ML-r²SCAN gives Si0.8Sc0.14Y0.06O1.9 glass (remark: a learned potential made the glass) a formation energy per atom of -3.05 eV/atom.

ML-r²SCAN predicts that Ir2Nd4CaLi2O14 in Pmc21 has a static dielectric constant κ of 20.4.